Estimates for ideal, clean interfaces

| formula | functional | remark | work of separation [J/m²] |
|---|---|---|---|
| MoSi2-type OsAl<sub>2</sub> (110) with a body-centered tetragonal indium (001) overlayer | estimated r²SCAN+rVV10 | this method failed a lab check: work of separation | 2.09 |
| tetragonal lanthanum copper oxyselenide (100) with a hexagonal SrIn<sub>2</sub>P<sub>2</sub> (10-10) overlayer | estimated r²SCAN+rVV10 | - | 0.59 |
| cubic lanthanum antimonide (100) with a body-centered tetragonal indium (110) overlayer | estimated r²SCAN+rVV10 | - | 0.89 |
| P6/mmm LaGa2(10-11) on P-3m1 La2O3(0001) | estimated r²SCAN+rVV10 | this method failed a lab check: work of separation | 0.94 |
| orthorhombic lead bromide (001) with a tetragonal PdHg (101) overlayer | estimated r²SCAN+rVV10 | this method failed a lab check: work of separation | 0.52 |
| P63/mmc BN(0001) on Cc Cu2GeSe3(010) | estimated r²SCAN+rVV10 | - | 0.26 |
| monoclinic hexaindium heptasulfide (100) with a fcc aluminum (110) overlayer | estimated r²SCAN+rVV10 | this method failed a lab check: work of separation | 1.26 |
| α-Pt<sub>2</sub>Si (112) with a L21 Co<sub>2</sub>FeAl (111) overlayer | estimated r²SCAN+rVV10 | - | 3.47 |
| hexagonal niobium nitride (10-10) with a CrB-type tantalum monoboride (010) overlayer | estimated r²SCAN+rVV10 | - | 4.14 |
| trigonal CaMg<sub>2</sub>As<sub>2</sub> (10-11) with a trigonal CaCd<sub>2</sub>P<sub>2</sub> (10-11) overlayer | estimated r²SCAN+rVV10 | - | 1.44 |
| cubic LaMg (111) with a monoclinic tantalum ditelluride (20-1) overlayer | estimated r²SCAN+rVV10 | - | 1.56 |
| F-43m GaAs(110) on F-43m TiCoSb(100) | estimated r²SCAN+rVV10 | - | 1.45 |